Neural-network predictions for possibly hypothetical materials (not calculations)

formula & symmetry & method & mean electron effective mass [m_e] \\
\hline
Li$_3$Ge$_4$W$_2$ClO$_{15}$ & R3m, No. 160 & ML-r²SCAN & 1.53 \\